compound  space group  method  formation energy from the elements [eV atom⁻¹]
Li3Mg2NpS6  C2/m  ML-r²SCAN  -1.6
Pb7C2  R-3m, No. 166  ML-r²SCAN  0.2